Machine-learning estimates, not calculations

bulk hexagonal BN, V_N-Co_i pair / ML-estimated HSE06 (remark: shallow levels aren't counted) / ε(+2/+1) above the valence band maximum: 1.06 eV
monoclinic ZrO2 in P21/c, Si on the O site paired with interstitial F / ML-predicted HSE06 (remark: shallow levels aren't counted) / transition level above valence band (-1/-3): 3.89 eV
zinc-blende GaAs, B on Ga's site next to Sr on Ga's site / ML-estimated HSE06 (remark: shallow levels aren't counted) / ε(0/-1) above the valence band maximum: 0.23 eV
α-quartz SiO2 in P3221, complex of Mg in place of one Si atom and a V_Si vacancy / estimated HSE06 (remark: shallow levels aren't counted) / energy of the +1/0 transition above the valence band top: 1.05 eV
α-Al2O3, complex of Ga substituting for O and Li in place of one Al atom / ML-estimated HSE06 (remark: shallow levels aren't counted) / ε(+1/-1) referenced to the valence band edge: 3.83 eV
monoclinic HfO2, complex of substitutional Ca on the Hf sublattice and a Na atom occupying a Hf site / estimated HSE06 (remark: shallow levels aren't counted) / transition level above valence band (-1/-3): 1.55 eV
diamond cubic Si in Fd-3m, Ag substituting for Si adjacent to one In atom in place of a host Si atom / estimated HSE06 (remark: shallow levels aren't counted) / 0/-1 charge-state transition energy above the VBM: 0.67 eV
cubic CaF2, N on F's site next to interstitial Li / ML-predicted HSE06 (remark: shallow levels aren't counted) / 0/-1 thermodynamic level (from VBM): 4.55 eV
zinc-blende CdTe in F-43m, F on Te's site next to F on Te's site / surrogate HSE06 (remark: shallow levels aren't counted) / +2/0 charge-state transition energy above the VBM: 1.15 eV
β-Si3N4, Br occupying one N site as a nearest neighbour of one Ag atom in place of a host Si atom / estimated HSE06 (remark: shallow levels aren't counted) / ε(0/-1) referenced to the valence band edge: 2.58 eV
bixbyite Sc2O3, Al occupying one Sc site directly beside K on the Sc sublattice / estimated HSE06 (remark: shallow levels aren't counted) / transition level above valence band (+2/+1): 0.25 eV
InGaZnO4 in P2/m, substitutional Li on the In site paired with the Si_Ga substitutional defect at nearest-neighbour distance, an ordered alloy / surrogate HSE06 (remark: shallow levels aren't counted) / transition level above valence band (+1/0): 0.46 eV
wurtzite AlN, Sn_Al substitution beside iron at an aluminum site / ML-predicted HSE06 (remark: shallow levels aren't counted) / ε(+1/0) above the valence band maximum: 2.75 eV
diamond, first-neighbour pair formed by an extra Co atom between lattice sites and one Ge atom in place of a host C atom / ML-predicted HSE06 (remark: shallow levels aren't counted) / transition level above valence band (0/-1): 4.41 eV
bixbyite In2O3 in Ia-3, Be_In-N_O pair / ML-HSE06 (remark: shallow levels aren't counted) / thermodynamic charge transition level (+4/+3) from the valence band: 1.17 eV
4H-SiC, single Ga atom replacing Si next to the Sc-on-C substitution / ML-predicted HSE06 (remark: shallow levels aren't counted) / -1/-2 level, VBM-referenced: 2.68 eV